Rough figures, taken from calculations and perturbed at random

* polar orthorhombic HfO2, O vacancy in the first coordination shell of a single F atom replacing O: approximate HSE06 complex binding energy, F_O(+1) + v_O(-1) → F_O–v_O(0) 0.27 eV
* hexagonal La2O3, Al_La-Hf_La complex: approximate HSE06 (remark: the host may rearrange around Al_La–Hf_La(+2)) transition level above valence band (+2/+1) 0.22 eV
* β-Si3N4, Si in place of one N atom: approximate HSE06 +1/-1 level, VBM-referenced 2.84 eV
* zinc-blende InP, Be at a site normally held by In and C substituting for P on neighbouring sites: approximate HSE06 complex binding energy for total charge -2 -0.71 eV
* rock-salt TiN, Zn_Ti-V_Ti pair: approximate r2SCAN kinetic barrier to long-range diffusion (in all three dimensions) 3.17 eV
* CaF2 (Fm-3m), interstitially diffusing C in the -2 charge state, fluorite-type, unpaired electrons: 2: approximate HSE06 (remark: In r2SCAN a form with the displaced host atom further from the guest, or the host further rearranged, lies up to 0.3 eV below the lowest compact form) long-range migration barrier (within the (1 1 1) plane) 0.53 eV
* wurtzite GaN, Zn on the Ga site paired with a missing N atom: approximate HSE06 binding energy of the +2 complex 2.26 eV
* crystalline InGaZnO4, with Ga and Zn ordered in rows, Hf_In-O_i pair: approximate HSE06 binding energy, neutral complex from neutral partners 0.25 eV
* monoclinic ZrO2, one Sc atom in place of a host Zr atom directly beside a single Ge atom replacing Zr: approximate HSE06 0/-1 thermodynamic level (from VBM) 0.74 eV
* rutile SnO2, complex of a single N atom replacing O and the Ta-on-Sn substitution at nearest-neighbour separation: approximate HSE06 energy gain upon N_O(-1) + Ta_Sn(+1) → N_O–Ta_Sn(0) 0.99 eV
* diamond cubic Si (Fd-3m), As replacing a Si atom paired with a Ni atom at an interstitial site: approximate HSE06 (remark: As_Si–Ni_i(0) is lower with its parts further apart) E_B (neutral) 0.65 eV
* α-Al2O3, F substituting for O paired with a H interstitial: approximate HSE06 binding energy (positive if they attract) (F_O(-1) + H_i(-1) → F_O–H_i(-2)) 0.6 eV
* h-BN, vacancy left by a missing N atom in the first coordination shell of C at a site normally held by N: approximate HSE06 (remark: C_N–v_N(-1) has rearranged away from the named sites; at or just beyond a band edge in HSE06) position of the -1/-2 level above the VBM 6.14 eV
* bulk 2H-WSe2, C on interstitial sites with charge 0: approximate r2SCAN hopping barrier for long-range diffusion (within the (0 0 1) plane) 2.18 eV
* wurtzite BeO, Ti_i with charge +2, unpaired electrons: 2: approximate HSE06 migration barrier (within the (0 0 1) plane) 0.97 eV
* 3C-SiC, N_C-V_C complex: approximate HSE06 reaction energy gain for N_C(+1) + v_C(0) → N_C–v_C(+1) -0.28 eV
* alpha-quartz SiO2 (P3221), B on Si's site next to interstitial F: approximate HSE06 (remark: B_Si–F_i(0) can rearrange into a lower defect; B_Si–F_i can rearrange into a lower defect; F_i can rearrange into a lower defect) charge-conserving binding energy for B_Si(0) + F_i(0) → B_Si–F_i(0) 2.56 eV
* cubic BAs (F-43m), Be_B-Si_As pair: approximate HSE06 pair binding energy at total charge -2 -1.65 eV
* AlN, Ga on Al moving with a neighbouring V_Al, q = -3, wurtzite: approximate r2SCAN migration enthalpy (within the (0 0 1) plane) 2.33 eV
* GaAs, 0 state of Pt_i, zinc-blende: approximate r2SCAN long-range migration barrier (in all three dimensions) 0.79 eV
* rutile GeO2, H_i defect in the first coordination shell of interstitial H: approximate HSE06 binding energy (positive if they attract) (between neutral defects) -0.56 eV
* MoS2 (P63/mmc), H interstitial, q = -1, bulk 2H: approximate r2SCAN migration barrier (within the (0 0 1) plane) 0.27 eV
* Hf0.5Zr0.5O2 in hafnia's polar orthorhombic form, with Hf and Zr in alternate (001) planes, La_Zr substitution paired with a Sc_Hf substitution: approximate HSE06 binding energy with the Fermi level at the conduction band's bottom 0.06 eV
* MgO (Fm-3m), Al interstitial in charge state +3, rock-salt: approximate HSE06 diffusion barrier (in all three dimensions) 1.22 eV
* zinc-blende CdTe, Sn atom at an interstitial site [+2]: approximate r2SCAN long-range migration barrier (in all three dimensions) 0.94 eV
* bixbyite In2O3, N on O's site: approximate HSE06 energy of the +2/0 transition above the valence band top 1.67 eV
* orthorhombic Si2N2O, V_N-V_Si complex: approximate HSE06 (remark: v_N–v_Si can rearrange into a lower defect) transition level above valence band (+2/+1) 0.57 eV
* β-Ga2O3, single Li atom replacing Ga directly beside Cl on the O sublattice: approximate HSE06 thermodynamic +1/0 level above the valence band 1.07 eV
* tetragonal SrTiO3, H at an interstitial site and interstitial H on neighbouring sites: approximate HSE06 (remark: sensitive to the host's soft mode; the perfect host can distort, which the reference lacks) binding energy at E_F = the host's own trapped hole's level -0.26 eV
* bulk 2H-WS2, vacancy of S next to interstitial H: approximate HSE06 +1/0 ionization level above the VBM 0.05 eV
* C-type Y2O3, complex of germanium substituting for yttrium and zirconium in place of one yttrium atom: approximate HSE06 0/-1 charge-state transition energy above the VBM 4.74 eV
* bixbyite Sc2O3, H at an interstitial site in the first coordination shell of the Al_Sc substitutional defect: approximate HSE06 binding energy of the +1 complex 0.33 eV